Estimated by a model fitted to DFT

Pt3Ge2(101) [Pnma]/Ag2BaSnSe4(001) [I222] was studied in estimated r²SCAN+rVV10 (remark: this method failed a lab check: work of separation), where its work of interfacial separation equals 0.84 J/m2. a film of cubic Cu(110) on cubic HoMg(110) was studied in estimated r²SCAN+rVV10, where its work of interfacial separation equals 2.88 J/m2. a film of hexagonal CrSb(10-10) on orthorhombic RuSb$_2$(010) was studied in estimated r²SCAN+rVV10 (remark: this method failed a lab check: work of separation), where its work of interfacial separation equals 1.41 J/m2. a film of SiO$_2$(001) [P4$_1$2$_1$2] on rhombohedral GaF$_3$(10-14) was studied in estimated r²SCAN+rVV10, where its work of interfacial separation equals 2.03 J/m2. a film of cubic Ca(110) on monoclinic BaTi$_2$O$_5$(10-1) was studied in estimated r²SCAN+rVV10 (remark: this method failed a lab check: work of separation), where its work of interfacial separation equals 2.34 J/m2. a film of tetragonal SnO$_2$(100) on tetragonal Ag$_2$BaGeS$_4$(001) was studied in estimated r²SCAN+rVV10, where its work of interfacial separation equals 0.79 J/m2. Within estimated r²SCAN+rVV10, the interface between TiN(001) and aluminium diboride-structured MgB$_2$(10−11) (remark: this method has passed no lab check, and failed one on pairs that react) is found to have a work of separation (WoS) of 1.98 J/m2. Within estimated r²SCAN+rVV10, a film of orthorhombic Cu$_3$Al(100) on cubic HoTl(110) is found to have a work of interfacial separation of 2.41 J/m2. Within estimated r²SCAN+rVV10, I4/mmm Y2BiO2(001) on F-43m ZnS(110) (remark: this method failed a lab check: work of separation) is found to have a work of interfacial separation of 1.56 J/m2. Within estimated r²SCAN+rVV10, the interface between Nb(110) and rock salt-structured TaC(110) (remark: this method has passed no lab check, and failed one on pairs that react) is found to have a work of separation (WoS) of 5.27 J/m2. Within estimated r²SCAN+rVV10, a film of cubic Ti$_3$AlN(100) on cubic LiBr(100) (remark: this method failed a lab check: work of separation) is found to have a work of interfacial separation of 0.59 J/m2. Within estimated r²SCAN+rVV10, a film of rhombohedral PtCoO$_2$(01-12) on cubic KMgH$_3$(110) (remark: this method failed a lab check: work of separation) is found to have a work of interfacial separation of 1.56 J/m2. a film of trigonal Ta$_2$C(0001) on cubic K$_2$Pt(111) was studied in estimated r²SCAN+rVV10 (remark: this method failed a lab check: work of separation), where its work of interfacial separation equals 2.08 J/m2. Within estimated r²SCAN+rVV10, a film of cubic LaH$_2$(110) on InSe(0001) [P6$_3$/mmc] (remark: this method failed a lab check: work of separation) is found to have a work of interfacial separation of 1.14 J/m2. a film of cubic LaSb(100) on cubic GeTe(110) was studied in estimated r²SCAN+rVV10 (remark: this method failed a lab check: work of separation), where its work of interfacial separation equals 0.65 J/m2. Within estimated r²SCAN+rVV10, a film of trigonal Ta$_2$C(0001) on tetragonal HfH$_2$(112) is found to have a work of interfacial separation of 3.15 J/m2. a film of tetragonal Pr$_2$O$_2$Te(101) on hexagonal Sc$_2$O$_2$S(0001) was studied in estimated r²SCAN+rVV10, where its work of interfacial separation equals 0.53 J/m2. Within estimated r²SCAN+rVV10, a film of cubic LiF(100) on cubic LiZnP(110) is found to have a work of interfacial separation of 0.45 J/m2. Within estimated r²SCAN+rVV10, a film of cubic La$_2$Hf$_2$O$_7$(110) on cubic Na$_3$OCl(110) is found to have a work of interfacial separation of 0.91 J/m2. Within estimated r²SCAN+rVV10, a film of cubic NbRh$_3$(111) on cubic K$_2$S(111) (remark: this method failed a lab check: work of separation) is found to have a work of interfacial separation of 0.93 J/m2. a film of tetragonal FePt(101) on cubic SrHg(100) was studied in estimated r²SCAN+rVV10, where its work of interfacial separation equals 2.35 J/m2. Within estimated r²SCAN+rVV10, Ba(110) on V-ended V3Si(001) (A15 structure) (remark: this method has passed no lab check, and failed one on pairs that react) is found to have a work of separation (WoS) of 1.81 J/m2. I4/mcm Ta2B(101) on I4/mmm Gd2BiO2(101) was studied in estimated r²SCAN+rVV10, where its work of interfacial separation equals 2.57 J/m2. a film of tetragonal Ta$_4$N$_5$(001) on tetragonal Zr$_9$S$_2$(001) was studied in estimated r²SCAN+rVV10, where its work of interfacial separation equals 3.34 J/m2. Within estimated r²SCAN+rVV10, the interface between Zr(0001) and β-YF3-structured YF$_3$(010) (remark: this method failed a lab check: a work of adhesion's change between two substrates) is found to have a work of separation (WoS) of 0.79 J/m2. a film of orthorhombic TaB(001) on TiSi$_2$(010) [Cmcm] was studied in estimated r²SCAN+rVV10, where its work of interfacial separation equals 4.12 J/m2. Within estimated r²SCAN+rVV10, a film of cubic HfB$_{12}$(100) on cubic NbC(100) is found to have a work of interfacial separation of 3.18 J/m2. a film of tetragonal MoO$_2$(101) on orthorhombic PdSi(011) was studied in estimated r²SCAN+rVV10, where its work of interfacial separation equals 1.85 J/m2. Within estimated r²SCAN+rVV10, a film of cubic TiRu(110) on orthorhombic Fe$_3$Al$_2$Si$_4$(001) is found to have a work of interfacial separation of 4.16 J/m2. Within estimated r²SCAN+rVV10, a film of cubic ErMg(111) on tetragonal NbAs(001) is found to have a work of interfacial separation of 3.37 J/m2. the interface between Ni(001) and thortveitite-structured Sc$_2$Si$_2$O$_7$(110) was studied in estimated r²SCAN+rVV10 (remark: this method failed a lab check: a work of adhesion's change between two substrates), where its work of separation (WoS) equals 1.21 J/m2. a film of orthorhombic P(010) on tetragonal Ca$_4$Sb$_2$O(001) was studied in estimated r²SCAN+rVV10, where its work of interfacial separation equals 0.49 J/m2.